Machine-learning estimates, not calculations

compound	symmetry	system	method	result
rhombohedral LaAlO3	-	V_La defect and substitutional Na on the La site side by side	estimated HSE06	binding energy (positive if they attract) (Na_La(-2) + v_La(-2) → Na_La–v_La(-4)) -0.25 eV
ceria (CeO2)	Fm-3m	first-neighbour pair formed by substitutional Ce on the O site and a single La atom replacing Ce	ML-HSE06	energy gain upon Ce_O(+7) + La_Ce(-1) → Ce_O–La_Ce(+6) 1.55 eV
zinc-blende InP	-	nearest-neighbor pair of a Li_In substitution and substitutional arsenic on the indium sublattice	ML-estimated HSE06	binding energy (positive if they attract) (As_In(+1) + Li_In(-2) → As_In–Li_In(-1)) 0.7 eV
α-Al2O3	-	interstitial sodium next to an oxygen interstitial	estimated HSE06	energy gain upon Na_i(+1) + O_i(+1) → Na_i–O_i(+2) -0.14 eV